Machine-learning estimates, not calculations

{"compound": "BaO₂(001) on SrUO₄(011̄2)", "method": "ML-estimated r2SCAN+rVV10", "work of separation [J/m²]": 0.58}
{"compound": "Zr₅Si₃(101̄0) on BP(110)", "method": "ML-estimated r2SCAN+rVV10", "remark": "this method failed a lab check: work of separation", "work of separation [J/m²]": 3.59}
{"compound": "Cd(0001) on Sn(100)", "method": "ML-estimated r2SCAN+rVV10", "work of separation [J/m²]": 0.88}
{"compound": "P63/mmc Pt2Si3(0001) on Pnnm InS(010)", "method": "ML-estimated r2SCAN+rVV10", "remark": "this method failed a lab check: work of separation", "work of separation [J/m²]": 1.46}
{"compound": "Cu(111) on Si3N4(10−10) (α-silicon nitride structure)", "method": "ML-estimated r2SCAN+rVV10", "remark": "this method failed its lab check", "work of separation [J/m²]": 2.09}
{"compound": "P4/mmm TiAlN2(001) [rock salt (100)] on I4/mcm Hf2Si(211)", "method": "ML-estimated r2SCAN+rVV10", "work of separation [J/m²]": 2.78}
{"compound": "Mg(0001) on Ba₃MgNb₂O₉(0001)", "method": "ML-estimated r2SCAN+rVV10", "remark": "this method failed a lab check: work of separation", "work of separation [J/m²]": 1.21}
{"compound": "Ge(100) on CaZn₂P₂(0001)", "method": "ML-estimated r2SCAN+rVV10", "work of separation [J/m²]": 0.95}
{"compound": "I4/mcm Mo2B(001) on Pm-3m ZrIr3(100)", "method": "ML-estimated r2SCAN+rVV10", "work of separation [J/m²]": 6.76}
{"compound": "MnAs(101̄0) on Pb₂O₃(100)", "method": "ML-estimated r2SCAN+rVV10", "remark": "this method failed a lab check: work of separation", "work of separation [J/m²]": 1.44}
{"compound": "LiTl(100) on CaCd₂Sb₂(101̄1)", "method": "ML-estimated r2SCAN+rVV10", "remark": "this method failed a lab check: work of separation", "work of separation [J/m²]": 0.84}
{"compound": "BaSiO₃(001) on BaMg₂As₂(101̄1)", "method": "ML-estimated r2SCAN+rVV10", "work of separation [J/m²]": 0.59}
{"compound": "ZrO₂(001) (tetragonal zirconia type)/Cu₃Au(111) interface", "method": "ML-estimated r2SCAN+rVV10", "remark": "this method failed a lab check: a work of adhesion's change between two substrates", "work of separation [J/m²]": 0.83}
{"compound": "BiInO₃(110) on orthorhombic SrZrO₃(101)", "method": "ML-estimated r2SCAN+rVV10", "work of separation [J/m²]": 1.51}
{"compound": "Fm-3m NdSb(100) on R32 Ni3Se2(10-11)", "method": "ML-estimated r2SCAN+rVV10", "work of separation [J/m²]": 1.16}
{"compound": "Cr₅B₃(001) on Si(100)", "method": "ML-estimated r2SCAN+rVV10", "remark": "this method failed a lab check: work of separation", "work of separation [J/m²]": 4.92}
{"compound": "Sb₂Te(0001) on CuAu₃(111)", "method": "ML-estimated r2SCAN+rVV10", "work of separation [J/m²]": 1.09}
{"compound": "ZrSe₃(001) on t-ZrO₂(100)", "method": "ML-estimated r2SCAN+rVV10", "work of separation [J/m²]": 0.62}
{"compound": "Fd-3m LaNi2(100) on P6/mmm ThNi2(10-11)", "method": "ML-estimated r2SCAN+rVV10", "work of separation [J/m²]": 2.69}
{"compound": "TaP(001) on NbGe₂(101̄0)", "method": "ML-estimated r2SCAN+rVV10", "work of separation [J/m²]": 4.27}
{"compound": "WN(101̄2) on Ti₄O₅(100)", "method": "ML-estimated r2SCAN+rVV10", "work of separation [J/m²]": 3.74}
{"compound": "body-centered cubic W(100) on PrHg(110)", "method": "ML-estimated r2SCAN+rVV10", "work of separation [J/m²]": 3.14}
{"compound": "ZrB₂(101̄1) on Ag₂SiS₃(001)", "method": "ML-estimated r2SCAN+rVV10", "remark": "this method failed a lab check: work of separation", "work of separation [J/m²]": 1.6}
{"compound": "P63/mmc Nb2GaC(0001) on Fm-3m NaCl(100)", "method": "ML-estimated r2SCAN+rVV10", "remark": "this method failed a lab check: work of separation", "work of separation [J/m²]": 0.42}